Estimated by a model fitted to DFT

estimated HSE06 gives a defect pair of an interstitial vanadium atom and a Mg atom occupying a Hf lattice site in ferroelectric orthorhombic hafnium oxide (remark: shallow levels aren't counted) a (0/1-) CTL above the VBM of 3.85 eV.
estimated HSE06 predicts that the N-Cl pair (N(i)–Cl(C)) in 4H-silicon carbide (P63mc) (remark: shallow levels aren't counted) has a (2+/1+) CTL above the VBM of 1.99 eV.
ML-estimated HSE06 predicts that the vacancy-Fe pair (v(O)–Fe(Si)) in low quartz (silica) has an E_b (n-type limit, E_F = E_c, energy released on pairing) of 0.69 eV.